Estimates from a network trained on simulations.

## Al2O3 with a La3Ir metal gate
ML-r²SCAN results
remark: a learned potential made the glass; this method failed a lab check
eWF: 3.36 eV

## NaSr2O (space group #67)
ML-r²SCAN results
room-temperature resistivity: 12.0 micro-ohm cm

## BeTe(110) covered by YGa
ML-r²SCAN results
energy per unit interface area: -0.77 J/m2

## Cu3Au(111)–1L-MoTe2 interface
ML-r²SCAN+rVV10 results
ideal work of separation (unrelaxed): 0.89 J/m2